Estimates, from a fitted model

# ML-estimated linear thermal expansion coefficient [10⁻⁶/K]; ML-estimated shear modulus [GPa]; ML-estimated fusion temperature [K]
Ba2Sm2O5 is 11.1, 47.2, 2240
As0.99Sb0.01 is 20.8, 31.2, 859
BaLi0.7Ag0.3F2.8O0.1 is 23.5, 30.2, 1085
cesium tellurate (Cs2TeO4) is 28.3, 10.4, 1038
Rh1.26Al0.74O3 is 6.2, 90, 1951
Na3TbCr2Hg2O11 is 17.3, 22.2, 1073
Ti0.85Hf0.15 is 7.9, 45.9, 1791
hexagonal Ir2SC (P6_3/mmc) is 7.9, 76, 1550
Cd0.8Mg0.2 is 28.9, 16.0, 616
SbAsOCl8 is 28.4, 5.4, 315
cubic ScNi3C (Pm-3m) is 10.0, 65, 1551
In3SbO7 is 8.6, 73, 1902
SiPO4 is 14.4, 42.0, 1039
Mg2Ta0.98Nb0.02N3 is 8.9, 115, 2112
Sr6Ti3Tc2O19 is 11.1, 65, 1801
cubic Nb0.1Co0.9 (Fm-3m) is 11.1, 85, 1595
BaSb2H4O8 is 15.7, 29.5, 1017
GeAl6Te10 is 11.8, 14.3, 1116
hexagonal MoRh (P6/mmm) is 7.4, 133, 2192
Sc2Ge2O7 is 3.9, 66, 1873
VInPtC is 9.5, 69, 1578
orthorhombic PtIn (Pnma) is 11.4, 47.4, 1501
YNiCo11 is 10.9, 68, 1577
Zn11Y is 19.5, 56, 1085
cubic Ge0.07Si0.93 (Fd-3m) is 2.9, 62, 1547
MgSnP2 is 4.6, 28.4, 1190
IN is 43.2, 6.3, 346
Mn6O is 16.4, 75, 1560
cubic Ir0.19Pt0.81 (Fm-3m) is 8.4, 80, 1885
CdAgSb is 21.5, 17.4, 831
Ca2Fe0.06B1.94O5 is 8.8, 41.2, 1563
In6Sb is 22.6, 10.4, 420